Wherever a method is named below, the value is a machine-learned estimate of what it would give, not a calculation or measurement. Some random noise has been added.

The ML-predicted HSE functional places the interstitial detachment energy (cost of moving the added interstitial far from the cluster, all species neutral) for the defect in Si made by adding an extra chlorine atom between lattice sites to a single B2V defect at 5.11 eV.
With the ML-predicted HSE functional, the cumulative binding energy for a vacant site bordered by one Bi and three Al in substitutional positions in silicon (remark: all defects neutral) works out to 4.81 eV.
Checked the ML-predicted HSE binding energy of the complex (> 0 is attractive) for neutral pair from neutral constituents for O replacing Si neighboring Sr replacing Ge in zinc blende SiGe (long-range-ordered alloy) and got about 3.6 eV.
For a system consisting of the W(110)/α-cristobalite-type SiO2(101) interface with hydrogen at an areal density of 13.5 nm^-2 (remark: not checked against measurements), the ML-predicted r²SCAN relaxed work of adhesion is about 0.0 J/m^2.
Note on the Ag(001)/PdCoO2(01-12) junction incorporating 8.1e14 atoms/cm² of fluorine (remark: not checked against measurements): work of separation (relaxed separated slabs minus the joined interface, per unit area, with the impurity on its preferred side) with ML-predicted r²SCAN is 1.3 J/m^2.
Within the ML-predicted r²SCAN approximation, the interfacial dopant segregation energy for carbon at an interstitial site at the interface between SrSi (relaxed from COD 1538529) and Si(110) (remark: an idealized interface) takes the value -2.2 eV.
[ML-predicted r²SCAN] The interfacial segregation energy for the TaPt3/Si(110) interface with substitutional indium on the Si site (remark: an idealized interface) is -1.5 eV.
Property: binding energy (positive if they attract) (between neutral defects); system: the Zr–Ta complex (Zr$_{i}$–Ta$_{Si}$) in sinoite (disilicon dinitride oxide); ML-predicted HSE value: 1.12 eV.
